Formula & Symmetry & Theory & n_c(589 nm) \\
\hline
CrMg2O6Sn & P4/mmm & ML-r2SCAN+U shifted to the HSE06 gap & 2.2 \\
Y3CuSiSe7 & P63 & ML-r2SCAN shifted to the HSE06 gap & 2.9 \\